Approximate values: calculated results with some random noise added.

The predicted E_seg (from bulk Si) for S replacing Ge or Si at the interface between Ge and the Si(110) substrate (sheet concentration of 1.59×10¹⁴ atoms/cm²), using approximate HSE06, is -0.40 eV.
For a CaSn0.5Zr0.5O3/SrZrO3 heterostructure, coherently strained to (001)-oriented KTaO3 (remark: this method failed a lab check: barrier for electrons), the ΔE_c (SrZrO3 relative to CaZr0.5Sn0.5O3) expected from approximate dielectric-dependent hybrid+SOC is about -0.19 eV.
For a Bi0.5La0.5YO3/BaSn0.75Zr0.25O3 heterostructure, coherently strained to (001)-oriented BaZr0.25Sn0.75O3 (remark: this method failed a lab check: barrier for electrons), the ΔE_c (BaZr0.25Sn0.75O3 relative to La0.5Bi0.5YO3) expected from approximate dielectric-dependent hybrid+SOC is -1.15 eV.
The entry for monolayer WSSe (S side down) on Ni(111) (remark: this method failed a lab check: a barrier's change between two contacts, against spectra) records the approximate r2SCAN+rVV10 with HSE06 band edges Schottky barrier height for electrons as about 0.7 eV.
Checked the approximate HSE06 association energy (neutral pair from neutral constituents, > 0 is attractive) for the Ge_Ga–Ge_Ga complex in Ga1 N1 and got about -0.28 eV.
As for the H_i–V_In complex in cubic In2O3 (remark: the host may rearrange around v_In–H_i(+1)), the (1+/2-) CTL above the VBM with approximate PBE0 comes out at about 2.25 eV.
Q: What is the approximate r2SCAN+rVV10 with HSE06 band edges Schottky barrier height for electrons for cubic Co2MnSn(100)/tetragonal ThOSe(001) (remark: this method failed a lab check: a barrier's change between two metals on one substrate)? A: 0.20 eV.
For the Sc_Ti–Al_Ti complex in antiferrodistortive SrTiO3 (remark: sensitive to the host's soft mode; the perfect host can distort, which the reference lacks; the host may rearrange around Al_Ti–Sc_Ti(0)), we find the approximate HSE06 association energy (neutral pair from neutral constituents, > 0 is attractive) to be 0.6 eV.
